# A fitted model's guesses for real and hypothetical materials

| Formula | Space group | Theory | Predicted absorption onset energy minus bandgap [eV] |
|---|---|---|---|
| Ba$_{6}$Y$_{2}$Mn$_{2}$Cr$_{2}$O$_{15}$ | I$\bar{4}$m2, No. 119 | ML-r²SCAN shifted to the HSE06 gap | 0.16 |
| Ca$_{2}$YAgO$_{4}$ | P2/m, No. 10 | ML-r²SCAN shifted to the HSE06 gap | 0.56 |
| WMo2S6 | P3m1 | ML-r²SCAN+rVV10 shifted to the HSE06 gap | 0.70 |
| Li$_{2}$HgBrCl$_{6}$ | C2/m, No. 12 | ML-r²SCAN+rVV10 shifted to the HSE06 gap | 0.10 |